ML estimates for real and hypothetical materials (not simulated directly):

Q: What does an ML model of a dielectric-dependent hybrid+SOC give for the junction between Sr$_{0.5}$Pb$_{0.5}$Hf$_{0.5}$Ti$_{0.5}$O$_{3}$ and CaGeO$_{3}$ on a (001) Ba$_{0.5}$Pb$_{0.5}$SnO$_{3}$ substrate (remark: this method failed a lab check)?
A: The valence band offset ΔE$_{v}$ (positive if lower in the second layer) is 0.85 eV.

Task: estimate the ML model of a dielectric-dependent hybrid+SOC result for the junction between β-Al$_{0.5}$Ga$_{1.5}$O$_{3}$ and β-Al$_{0.25}$In$_{0.25}$Ga$_{1.5}$O$_{3}$ on a (001) β-Al$_{1.5}$Ga$_{0.5}$O$_{3}$ substrate (remark: this method failed a lab check).
Answer: valence band offset ΔE$_{v}$ (positive if lower in the second layer) -0.07 eV